Surrogate-model predictions

formula & functional & remark & work of separation [J/m²] \\
\hline
ErMg(100) on a Li2AgSb(110) substrate & ML-r2SCAN+rVV10 & this method failed a lab check: work of separation & 1.81 \\
Ir(110) on a Bi4Se3(0001) substrate & ML-r2SCAN+rVV10 & - & 2.32 \\
F-43m ZnTe(100) on I4/mmm Ba2ZrO4(001) & ML-r2SCAN+rVV10 & - & 0.97 \\
CuAl2(211) on a Cu2SnTe3(010) substrate & ML-r2SCAN+rVV10 & - & 1.07 \\
Sm2O2S(0001) on a MgMoN2(10-10) substrate & ML-r2SCAN+rVV10 & - & 1.22 \\
ZnSe(111)B on a Bi2Se3(0001) substrate & ML-r2SCAN+rVV10 & - & 0.32 \\
Zr2Ni(101) on a hexagonal Co(0001) substrate & ML-r2SCAN+rVV10 & - & 3.99 \\
YB2(11-20) on a Sr2NBr(0001) substrate & ML-r2SCAN+rVV10 & this method failed a lab check: work of separation & 0.6 \\